Machine-learning estimates for known or invented materials

AgZnGeS3 (Cc) (at 300 K) was studied in ML-r2SCAN meta-GGA, where its median free path (heat carriers) equals 33.8 nm.